Estimated by a model fitted to DFT

ML-predicted HSE06 gives the Sr_{Zr}-Te_{O} associate in baddeleyite (ZrO2) (remark: shallow levels aren't counted) a charge-state transition level (0/+2) referenced to the VBM of 1.77 eV.